# Properties predicted by machine learning (not first-principles results)

[ML-r2SCAN+rVV10] MgCaAg2Bi2 (P-3m1, no. 164): interband ε2 (1.25 eV) = 9.6
[ML-r2SCAN] In7Ga3Sn2 (R3, no. 146): interband ε2 (1.25 eV) = 65
[ML-r2SCAN] MgVCo2 (P4/mmm, no. 123): interband ε2 (1.25 eV) = 25.4
[ML-r2SCAN] SbPdSe2 (R-3m, no. 166): interband ε2 (1.25 eV) = 30.2
[ML-r2SCAN] MgYbIn2 (P4/mmm): interband ε2 (1.25 eV) = 36.2
[ML-r2SCAN] Ba2SrPd2 (P4/mbm, no. 127): interband ε2 (1.25 eV) = 20.5
[ML-r2SCAN] IrAg8 (Immm, no. 71): interband ε2 (1.25 eV) = 29.3
[ML-r2SCAN] Ca3Rh7B2 (R-3m): interband ε2 (1.25 eV) = 40.8
[ML-r2SCAN] Zr3TiIr4 (P4/mmm, no. 123): interband ε2 (1.25 eV) = 23.2
[ML-r2SCAN] BaAl (Pm-3m, no. 221): interband ε2 (1.25 eV) = 21.9
[ML-r2SCAN] Sr5Cu2In (I4/mcm): interband ε2 (1.25 eV) = 22.9
[ML-r2SCAN+rVV10] Bi3Po (C2/m): interband ε2 (1.25 eV) = 42.9
[ML-r2SCAN] MgTiAu2 (P6/mmm): interband ε2 (1.25 eV) = 25.5
[ML-r2SCAN] TiSiAg4GeW2 (P4/mmm, no. 123): interband ε2 (1.25 eV) = 29.3
[ML-r2SCAN] Ca3Au8 (Immm, no. 71): interband ε2 (1.25 eV) = 20.1
[ML-r2SCAN] Sc2MgPt2 (Immm, no. 71): interband ε2 (1.25 eV) = 21.9